* AlLa4IrO8 (Cmmm), (111) surface: ML-r²SCAN surface energy 1.16 J/m2
* MgScReN4 (Cmcm), (001) surface: ML-r²SCAN surface energy 1.12 J/m2
* lead copper sulfide PbCuS (P2_1/m), (131) slab: ML-r2SCAN+rVV10 surface energy 0.41 J/m2
* Ge2Sb2Y5 (Cmce), (100) slab: ML-r²SCAN surface energy 0.68 J/m2
* AlAs4SbSi8 (C2/m), (110) slab: ML-r²SCAN surface energy 0.84 J/m2
* Ca4GeSi (Cmmm), (100) slab: ML-r²SCAN surface energy 0.62 J/m2
* intermetallic YNb2Al4 (I4/mmm), (116) slab: ML-GGA-PBEsol surface energy 1.95 J/m2
* KMg2NaTe6Y2 (P2_1), (11-1) slab: ML-r2SCAN+rVV10 surface energy 0.45 J/m2
* titanium vanadium oxide TiV2O7 (Pa-3), (110) slab: ML-r²SCAN surface energy 0.66 J/m2
* barium strontium silicide Ba3SrSi2 (P2_1/m), (011) slab: ML-GGA-PBEsol surface energy 0.53 J/m2
* calcium copper oxide CaCu2O2 (I4_1/amd), (101) slab: ML-r²SCAN surface energy 0.94 J/m2
* Ba5S4 (C2/m), (010) surface: ML-r²SCAN surface energy 0.43 J/m2
* Fe10O11 (P-421m), (101) surface: ML-r²SCAN surface energy 0.93 J/m2
* AgKLiS4Sb (I-4), (101) slab: ML-r2SCAN+rVV10 surface energy 0.41 J/m2
* intermetallic TiNb2Mo3 (Cmmm), (151) slab: ML-r2SCAN+rVV10 surface energy 3.02 J/m2
* silver niobium selenide Ag2Nb2Se7 (Fd-3m), (111) slab: ML-r²SCAN surface energy 0.22 J/m2